Machine-learning estimates, not calculations

crystal  case  functional  result
polar orthorhombic HfO2  substitutional Sr on the Hf sublattice next to interstitial Li  ML-HSE06  defect-pair binding energy for Sr_Hf(-2) + Li_i(-1) → Sr_Hf–Li_i(-3) 0.25 eV
θ-Al2O3  nearest-neighbour configuration of one K atom in an interstitial position and the Hf-on-Al substitution  ML-predicted HSE06  binding energy of the complex formed via Hf_Al(+1) + K_i(+1) → Hf_Al–K_i(+2) -0.36 eV